* BaV₈Fe₂Si₃C (space group No. 189): ML-r2SCAN meta-GGA B0 124 GPa
* a-Sn₀.₆₂B₀.₂₆La₀.₁₂O₀.₇₂₄N₀.₇₂₄: ML-r2SCAN+rVV10 (remark: a learned potential made the glass) formation energy per atom -1.29 eV atom⁻¹
* C₁₆H₂₈Cu₄I₄Mo₄O₂S₂ (space group No. 2): ML-r2SCAN+rVV10 me* 8.8 m₀
* Y₂Os₃Ge₅ (space group No. 72), Ge–Os antisite pair, charge: 0: ML-r2SCAN meta-GGA energy cost of swapping two nearby atoms 2.32 eV
* Eu₃Pd₂ (space group No. 148), (10-11) facet: ML-r2SCAN meta-GGA ΔE_O* (r2SCAN) -2.52 eV
* double-layer Cu₂WS₄: ML-r2SCAN+rVV10 (remark: this method failed a lab check) work of adhesion 0.274 J m-2
* ML GeS supported on Ti₂CCl₂: ML-r2SCAN+rVV10 work of adhesion W_adh for rigid separation 0.25 J m-2
* amorphous 85.7SiO₂–10.3Al₂O₃–4La₂O₃ (mol%): an ML model of a learned potential ρ 2.55 g/cm3
* Ca₃SO₆ (space group No. 148): ML-r2SCAN+rVV10 B0 126 GPa
* Rb₃SiO₃ (space group No. 12), (100) facet: ML-r2SCAN meta-GGA valence band maximum below the vacuum level 1.95 eV
* Na(110) on a CaTiO₃(001) substrate: ML-r2SCAN+rVV10 (remark: this method failed a lab check) interfacial work of separation 0.83 J m-2
* Zn₃(AlO₃)₂ (space group No. 2), (001) facet: ML-r2SCAN+rVV10 specific surface energy 0.89 J m-2